{"compound": "chrysene (C₁₈H₁₂)", "method": "ML-DFT-r2SCAN", "highest polar LO phonon frequency [cm-1]": 3168}
{"compound": "AgIn3As2Se2", "space_group": "P-4m2", "method": "ML-r²SCAN+rVV10 and r²SCAN", "highest polar LO phonon frequency [cm-1]": 238}
{"compound": "Mg₄CsSbTe₃", "space_group": "P2₁", "method": "ML-r²SCAN+rVV10 and r²SCAN", "highest polar LO phonon frequency [cm-1]": 310}
{"compound": "Sr2BiGaO5", "space_group": "Cmc21", "method": "ML-r²SCAN and r²SCAN+rVV10", "highest polar LO phonon frequency [cm-1]": 674}